compound & space group & functional & G-modulus [GPa] \\
\hline
Co$_8$Fe$_7$NbPt & Aem2, #39 & ML-r2SCAN & 83 \\
O$_{12}$P$_3$RuTi & R3, #146 & ML-r2SCAN & 47 \\
Mn$_4$P$_4$V$_5$ & I4/m, #87 & ML-r2SCAN & 112 \\
Hg$_3$Ni$_3$O$_9$SrV & P2$_1$/c, #14 & ML-r2SCAN+U & 31 \\
MgO$_6$SiY$_2$ & P2$_1$, #4 & ML-r2SCAN+U & 75 \\
Fe$_5$Ir$_2$Ni & I4/mmm, #139 & ML-r2SCAN & 83 \\
Co$_3$PtTi$_5$ & Imm2, #44 & ML-r2SCAN & 69 \\
BiInS$_3$ & P2$_1$/m, #11 & ML-r2SCAN+rVV10 & 19 \\
Ba2PdPb & P21/m & ML-r2SCAN & 11 \\
Ni2CrTi3(PO4)6 & R3 & ML-r2SCAN+U & 64 \\
CaCuO$_7$V$_2$ & P2/c, #13 & ML-r2SCAN & 33 \\
C$_2$La$_2$Rh$_3$ & P2$_1$/c, #14 & ML-r2SCAN & 37 \\